Within ML-r2SCAN+rVV10, BaMn₂P₂ (space group No. 139) is found to have a phonon free energy at 200 K of 13.0 meV atom⁻¹.
MgSi (space group No. 63) was studied in ML-r²SCAN, where its phonon free energy at 200 K equals 29.6 meV atom⁻¹.
Within ML-r²SCAN, Ag₂InGaS₄ (space group No. 82) is found to have a phonon free energy at 200 K of 4.7 meV atom⁻¹.
Within ML-r²SCAN, monazite-type SrSeO₄ is found to have a phonon free energy at 200 K of 54.0 meV atom⁻¹.